K₃H₂I₃ [C2/m] by ML-r²SCAN+rVV10 shifted to the HSE06 gap => direct absorption at 589 nm 0 per μm
Cr3Mo3Se4S8 [P-1] by ML-r²SCAN+rVV10 shifted to the HSE06 gap => direct absorption at 589 nm 13 per μm
NpPbTlBr₆ [P3̄1c] by ML-r²SCAN+U+rVV10 shifted to the HSE06 gap => direct absorption at 589 nm 0 per μm
MgNiTiO₉P₂ [Pnma] by ML-r²SCAN+U shifted to the HSE06 gap => direct absorption at 589 nm 0 per μm
PdBe₂Se₃O₁₁ [Pnc2] by ML-r²SCAN+rVV10 shifted to the HSE06 gap => direct absorption at 589 nm 0 per μm
Si₄H₈AgCaF₄S₂ [P1̄] by ML-r²SCAN+rVV10 shifted to the HSE06 gap => direct absorption at 589 nm 0 per μm
CaSn2F6 [P-1] by ML-r²SCAN+rVV10 shifted to the HSE06 gap => direct absorption at 589 nm 0 per μm
Cs2CeSc2Se6 [C2/m] by ML-r²SCAN shifted to the HSE06 gap with spin–orbit coupling => direct absorption at 589 nm 1 per μm
C6H3ONF4 [I-42m] by ML-r²SCAN+rVV10 shifted to the HSE06 gap => direct absorption at 589 nm 0 per μm
CrLa₂Rb₃Se₆ [C2/m] by ML-r²SCAN+rVV10 shifted to the HSE06 gap => direct absorption at 589 nm 0 per μm
Fe₂KRbO₄ [P2] by ML-r²SCAN+rVV10 shifted to the HSE06 gap => direct absorption at 589 nm 0 per μm
ScNiRbCl₆ [P312] by ML-r²SCAN+U shifted to the HSE06 gap => direct absorption at 589 nm 0 per μm
Ac₂SrO₄ [Fd3̄m] by ML-r²SCAN shifted to the HSE06 gap => direct absorption at 589 nm 0 per μm
Sn18H16O4S2 [P-1] by ML-r²SCAN+rVV10 shifted to the HSE06 gap => direct absorption at 589 nm 6 per μm
C₁₁H₁₀I₂O₃ [P2₁] by ML-r²SCAN+rVV10 shifted to the HSE06 gap => direct absorption at 589 nm 0 per μm
FeSi₂CNO₆ [Pm3̄m] by ML-r²SCAN shifted to the HSE06 gap => direct absorption at 589 nm 0 per μm
C₁₆H₁₁I₂NOS [P1̄] by ML-r²SCAN+rVV10 shifted to the HSE06 gap => direct absorption at 589 nm 0 per μm
C₁₇H₁₇B₃O₃ [P1̄] by ML-r²SCAN+rVV10 shifted to the HSE06 gap => direct absorption at 589 nm 0 per μm
Y₃SeBr₇ [P3m1] by ML-r²SCAN+rVV10 shifted to the HSE06 gap => direct absorption at 589 nm 0 per μm
ZrMoRb₂O₆ [Fm3̄m] by ML-r²SCAN shifted to the HSE06 gap with spin–orbit coupling => direct absorption at 589 nm 0 per μm
CaBaSi [F4̄3m] by ML-r²SCAN shifted to the HSE06 gap => direct absorption at 589 nm 32 per μm
Pu₃Ce₄Rb₁₀Sb₃Se₁₂S₈ [R3̄m] by ML-r²SCAN+rVV10 shifted to the HSE06 gap => direct absorption at 589 nm 0 per μm
Ti₄Sr₂O₉Cl₂ [P6̄m2] by ML-r²SCAN shifted to the HSE06 gap => direct absorption at 589 nm 0 per μm
Ge15H14N2OS [P-1] by ML-r²SCAN+rVV10 shifted to the HSE06 gap => direct absorption at 589 nm 1 per μm
Mo₄O₂₄P₅ [Cc] by ML-r²SCAN+rVV10 shifted to the HSE06 gap => direct absorption at 589 nm 0 per μm
C36H20N10O10Ba2 [P-1] by ML-r²SCAN+rVV10 shifted to the HSE06 gap => direct absorption at 589 nm 0 per μm
AlCdAgTe₃ [P1] by ML-r²SCAN shifted to the HSE06 gap with spin–orbit coupling => direct absorption at 589 nm 3 per μm
PbLaCuS3 [Pnma] by ML-r²SCAN shifted to the HSE06 gap => direct absorption at 589 nm 0 per μm
LaRbSi₂Te₂O₁₂ [C2] by ML-r²SCAN+rVV10 shifted to the HSE06 gap => direct absorption at 589 nm 0 per μm
Ba₂GeSe₄ [Ama2] by ML-r²SCAN+rVV10 shifted to the HSE06 gap => direct absorption at 589 nm 0 per μm
SnPtS₆ [Pm] by ML-r²SCAN+rVV10 shifted to the HSE06 gap => direct absorption at 589 nm 7 per μm
IrAgK₂Cl₆ [P3̄m1] by ML-r²SCAN+rVV10 shifted to the HSE06 gap => direct absorption at 589 nm 0 per μm